Q: What does ML-r2SCAN meta-GGA give for orthorhombic Ir5Ge3 in Pbam?
A: The negative of the ratio of the real to the imaginary part of the permittivity at 633 nm is 0.0.

Task: estimate the ML-r2SCAN meta-GGA result for AuGa2 in C2/c.
Answer: negative of the ratio of the real to the imaginary part of the permittivity at 633 nm 0.4